Neural-network predictions for known or invented materials (not simulated directly)

crystal & symmetry & theory & imaginary part of the interband dielectric function at 1 eV \\
\hline
Co$_{2}$Rh & Cmcm, no. 63 & ML-DFT (r2SCAN) & 45.1 \\
Ca3LaHf2As6 & Pmmm & ML-DFT (r2SCAN) & 8.6 \\
Bi$_{7}$Ti$_{13}$Zr & I4mm, no. 107 & ML-DFT (r2SCAN) & 34.0 \\
PtSc$_{2}$Zn$_{9}$ & Pca2$_{1}$, no. 29 & ML-DFT (r2SCAN) & 44.7 \\
C$_{7}$Ti$_{8}$ & Fm$\bar{3}$m, no. 225 & ML-DFT (r2SCAN) & 23.0 \\
Cu$_{9}$Ir$_{7}$MgTi & P$\bar{1}$, no. 2 & ML-DFT (r2SCAN) & 47.2 \\
Ir$_{2}$RhSiZn & I4mm, no. 107 & ML-DFT (r2SCAN) & 27.1 \\
Mg$_{2}$Sb$_{4}$Sr & I4/mmm, no. 139 & ML-DFT (r2SCAN) & 14.6 \\
Dy$_{3}$Ga$_{2}$Mn$_{6}$ & R$\bar{3}$, no. 148 & ML-DFT (r2SCAN) & 37.8 \\
CaCrFe$_{5}$ & P4/mmm, no. 123 & ML-DFT (r2SCAN) & 39.2 \\
HfPTi$_{2}$ & R$\bar{3}$m, no. 166 & ML-DFT (r2SCAN) & 31.3 \\
Au$_{12}$Ba$_{2}$Pd$_{5}$ & R$\bar{3}$m, no. 166 & ML-DFT (r2SCAN) & 28.8 \\
CaIr$_{4}$Mg$_{2}$U$_{6}$ & P3m1, no. 156 & ML-DFT (r2SCAN) & 45.2 \\
MoRh$_{6}$W & P$\bar{6}$m2, no. 187 & ML-DFT (r2SCAN) & 43.4 \\
RhTe$_{2}$Zr & P2$_{1}$/c, no. 14 & ML-r2SCAN+rVV10 & 11.4 \\
Au$_{7}$Mg & Fm$\bar{3}$m, no. 225 & ML-DFT (r2SCAN) & 11.0 \\
IrMgSc & I2$_{1}$2$_{1}$2$_{1}$, no. 24 & ML-DFT (r2SCAN) & 36.8 \\
Ba2Sr3Ca6 & Immm & ML-DFT (r2SCAN) & 25.0 \\
AuBa$_{2}$InPd & P4/nmm, no. 129 & ML-DFT (r2SCAN) & 27.0 \\
Ca$_{3}$CuIn$_{12}$ & P4/mmm, no. 123 & ML-DFT (r2SCAN) & 71 \\
AlMnW & P6$_{3}$/mmc, no. 194 & ML-DFT (r2SCAN) & 34.4 \\
CCrInNi$_{2}$ & P4/mmm, no. 123 & ML-DFT (r2SCAN) & 28.6 \\
In$_{2}$NbPt$_{3}$ & Amm2, no. 38 & ML-DFT (r2SCAN) & 39.1 \\
B$_{4}$Fe$_{3}$Mo & Pm, no. 6 & ML-DFT (r2SCAN) & 38.1 \\